Machine-learning estimates, not calculations

HfO2 (Pca21), complex of one Lu atom in place of a host Hf atom and the N_i defect at nearest-neighbour separation | ML-HSE06 | binding energy (attraction positive) for Lu_Hf(-1) + N_i(+3) → Lu_Hf–N_i(+2) 0.87 eV
4H-SiC (P63mc), N-on-Si substitution next to O at a site normally held by C | surrogate HSE06 | E_B (neutral) 3.01 eV